C16H14Cl2Ge4OBi (P-1) by ML-r2SCAN+rVV10 shifted to the HSE06 gap → double refraction at long wavelengths 0.151
BaLaMnHfO6 (P1) by ML-r2SCAN+U → electron DOS effective mass 2.7 m_e
CdNi2F6 (#136) by ML-r2SCAN+U shifted to the HSE06 gap → double refraction at long wavelengths 0.028
Ni3B(001) [Pnma] with a La(0001) [P6_3/mmc] overlayer by ML-r2SCAN+rVV10 → V_CPD -1.63 eV